The numbers that follow are not calculations or measurements: all are machine-learned estimates of what the specified method would give. Some random noise has been added.

The estimated DFT-HSE06 result for the capture energy (drop in energy on adding one neutral interstitial to the neutral cluster) of the complex formed when one platinum atom in an interstitial position joins a dopant-vacancy complex of composition BeV in Ge is about 4.07 eV.
For substitutional sulfur on the Si site sitting between the W (bcc) film and the Si(001) surface (remark: an idealized interface), estimated DFT-r2SCAN gives the minimum segregation energy (interface minus semiconductor interior, at the most favourable site) as -1.58 eV.
Density functional theory with estimated DFT-HSE06 puts the Eb for neutral pair from neutral constituents (positive if bound) for the Cl–Te complex (ClO–TeO) in tetragonal GeO2 at 0.1 eV.
We consider an interface between YGe and Si(111) containing interstitial zinc (remark: an idealized interface), for which the estimated DFT-r2SCAN interfacial segregation energy is -1.58 eV.
The E$_{bind}$ (neutral defects, positive = bound) for a Ru$_{i}$-Au$_{Sn}$ pair in rutile tin(IV) oxide, according to estimated DFT-HSE06, is about 2.4 eV.
Note that the estimated DFT-r2SCAN work of separation after relaxation for Bi(0001) in contact with Sc-terminated ScB2(0001) across an interface containing 9.9 atoms/nm² of sulfur (remark: not checked against measurements) is 0.3 J/m2.
The estimated DFT-HSE06 data give the interstitial-to-cluster binding energy for the vacancy-centred AlV cluster in diamond-cubic Ge with copper at an interstitial site attached (remark: all defects neutral) as 3.13 eV.
The estimated DFT-r2SCAN functional places the best-site segregation energy for arsenic at a site normally held by Ge at the interface of Ge(001) with an overlayer of a-SiO2 (remark: an idealized interface; a learned potential made the glass) at about -0.69 eV.
Within estimated DFT-r2SCAN, the segregation energy (dopant energy at the best interface site minus that inside the semiconductor) for substitutional magnesium on the Si site at the interface of Si(001) with an overlayer of Ta2Co (remark: an idealized interface) comes to -2.9 eV.
The entry for a defect pair of Br substituting for O and the vanadium interstitial in rutile (titania) records the estimated DFT-HSE06 binding energy Eb (neutral pair from neutral constituents, positive if bound) as -0.9 eV.
For the Zr-vacancy pair (ZrAl–VAl) in aluminium arsenide, the Eb (neutral pair from neutral constituents, positive means attraction) expected from estimated DFT-HSE06 is 1.9 eV.
For the interface between Os(0001) and Ta2C(01-12) containing 5.5e14 atoms/cm² of hydrogen (remark: this method has passed no lab check, and failed one on pairs that react), the relaxed work of separation expected from estimated r²SCAN+rVV10 is about 3.4 J/m2.
